| Crystal | Theory | Electron barrier [eV] |
|---|---|---|
| Pb(001) on NaTaO3(001) (orthorhombic perovskite structure) | ML-r²SCAN+rVV10 with HSE06 band edges | 0.1 |
| Co(0001)/α-cristobalite-structured SiO2(101) | ML-r²SCAN+rVV10 with HSE06 band edges | 3.9 |
| Ir(001) on BAs(110) (zinc blende structure) | ML-r²SCAN+rVV10 with HSE06 band edges | 1.6 |
| Cu(111)/TeO2(100) | ML-r²SCAN+rVV10 with HSE06 band edges | 1.7 |
| Ru(0001)/V2O5(001) | ML-r²SCAN+rVV10 with HSE06 band edges | 0.5 |
| CuAu(101) on Li-ended LiAlO2(101) (γ-LiAlO2 structure) | ML-r²SCAN+rVV10 with HSE06 band edges | 3.2 |
| Cu(001)/Li2O(110) | ML-r²SCAN+rVV10 with HSE06 band edges | 3.5 |
| CoAl(110) on BaO-ended BaZrO3(001) (cubic perovskite structure) | ML-r²SCAN+rVV10 with HSE06 band edges | 1.9 |
| Pt(001)/LiYF4(101) | ML-r²SCAN+rVV10 with HSE06 band edges | 5.2 |
| Ir(001)/corundum-structured Ga2O3(01−12) | ML-r²SCAN+rVV10 with HSE06 band edges | 1.6 |
| Ti(0001)/AlF3(10−10) | ML-r²SCAN+rVV10 with HSE06 band edges | 3.3 |
| Re(0001)/corundum-structured In2O3(11−20) | ML-r²SCAN+rVV10 with HSE06 band edges | -0.5 |
| Fe(110)/Mg-terminated KMgF3(001) | ML-r²SCAN+rVV10 with HSE06 band edges | 4.2 |
| Pb(111)/LiCl(110) | ML-r²SCAN+rVV10 with HSE06 band edges | 3.8 |
| In(101)/NaTaO3(120) | ML-r²SCAN+rVV10 with HSE06 band edges | -0.1 |
| Nb(110)/CeO2(111) | ML-r²SCAN+rVV10 with HSE06 band edges | 0.7 |
| CoAl(110)/rutile-structured TiO2(110) | ML-r²SCAN+rVV10 with HSE06 band edges | 0.4 |
| Rh(111)/CeO2(111) | ML-r²SCAN+rVV10 with HSE06 band edges | 0.9 |
| Ni(001)/MgWO4(010) | ML-r²SCAN+rVV10 with HSE06 band edges | 0.7 |
| CuPd(110)/Zr-terminated CaZrO3(010) | ML-r²SCAN+rVV10 with HSE06 band edges | 2.7 |
| Bi(0001) on YVO4(110) (zircon structure) | ML-r²SCAN+rVV10 with HSE06 band edges | 0.3 |
| TiN(001)/zinc blende-structured SiC(110) | ML-r²SCAN+rVV10 with HSE06 band edges | 0.6 |
| Mo(110)/NaF(110) | ML-r²SCAN+rVV10 with HSE06 band edges | 2.5 |
| Ir(111)/KMgF3(110) | ML-r²SCAN+rVV10 with HSE06 band edges | 4.1 |
| Zn(0001)/BeO(11−20) | ML-r²SCAN+rVV10 with HSE06 band edges | 4.6 |
| Mo(110)/CaWO4(001) | ML-r²SCAN+rVV10 with HSE06 band edges | 1.3 |
| Ce(111)/Zr-terminated CaZrO3(010) | ML-r²SCAN+rVV10 with HSE06 band edges | 1.1 |
| Mo(110)/ScPO4(100) | ML-r²SCAN+rVV10 with HSE06 band edges | 2.0 |
| Au(111)/Sr2TiO4(001) | ML-r²SCAN+rVV10 with HSE06 band edges | 2.1 |
| Ni(111)/BeAl2O4(100) | ML-r²SCAN+rVV10 with HSE06 band edges | 5.2 |
| Ni(111)/BaWO4(101) | ML-r²SCAN+rVV10 with HSE06 band edges | 2.5 |
| Tl(0001)/LaAlO3(11−20) | ML-r²SCAN+rVV10 with HSE06 band edges | 1.3 |